ML-r²SCAN+rVV10 predicts that the (0001) surface of Na4Y3BiTe8 (space group R-3m) has a valence band maximum below the vacuum level of 3.55 eV.